Estimates, from a fitted model

# ML-estimated enthalpy of formation from the elements [eV/atom]; ML-estimated atomic volume [Å³ per atom]
HgUO4: -2.34, 15.1
Th2Cs5Cl13: -2.47, 35
Mn2PuO6: -2.51, 11.2
Th5Au4 (No. 62): -0.65, 26
U0.43V2.57O6: -2.71, 11.2
PuK2NaCl6: -2.32, 30
ThHgPN (R-3m): -1.06, 20
La2Po7 (No. 63): -0.82, 36
Sr8U2CuMoO18: -3.09, 15.6
CuTh3: -0.14, 28
NpF2: -3.68, 15.3
YbTh: -0.04, 35
Ag2US3: -0.98, 22
Hf0.99U0.01N0.94: -1.93, 11.6
Pu3Zr12In: -0.17, 24